Values estimated by a neural network for known or invented materials (not calculations)

LaIrC (#131) | ML-r2SCAN meta-GGA | elastic modulus c11: 297 GPa